A fitted model's guesses for known or invented materials:

formula & space group & functional & specific isochoric heat capacity c$_v$ at T = 298 K [J/(g K)] \\
\hline
monoclinic Nd$_2$CuGeO$_6$ & P2$_1$/c, #14 & ML-r2SCAN+U & 0.382 \\
orthorhombic BaZr$_2$O$_5$ & Cmce, #64 & ML-r2SCAN & 0.398 \\